Machine-learning estimates for known or invented materials (not simulated directly).

When Co4SbP3 (Pm, monoclinic) is calculated with ML-r²SCAN, the Debye temperature is 512 K.

We ran ML-r²SCAN+rVV10 on AuPbSe4 (C2/m, monoclinic) and found that its interband ε2 (0.5 eV) is 17.8.

We ran ML-PBEsol on SrCu2Si (P1, triclinic) and found that its states at Fermi level is 0.346 per eV per atom.

We ran ML-r²SCAN on LaMg2TlRu3O11 (P-4m2) and found that its permittivity at 633 nm (ε2) is 3.0.

We ran ML-r²SCAN+U on NaCaFeF6 (P2_12_12_1, orthorhombic) and found that its widest phonon gap is 25 cm-1.

When SrPtPdGa2 (I-4m2, tetragonal) is calculated with ML-r²SCAN, the plasmonic quality −ε1/ε2 at 633 nm is 0.96.

We ran ML-r²SCAN+rVV10 on La6Si3BiP2 (C2/m, monoclinic) and found that its bulk over shear modulus is 1.72.

When BiGaTeO6 (P-31c, trigonal) is calculated with ML-r²SCAN, the hole mass (along c) is 0.49 m_e.